Calculated results with some random noise added

{"formula": "monoclinic HfO2", "sg": "P21/c", "case": "one N atom in place of a host O atom immediately neighbouring the Sr_Hf substitutional defect", "xc": "approximate HSE06", "remark": "N_O–Sr_Hf(0) has rearranged away from the named sites; the host may rearrange around N_O–Sr_Hf(0); the host may rearrange around Sr_Hf(0)", "binding energy (positive if they attract) (between neutral defects) [eV]": 2.81}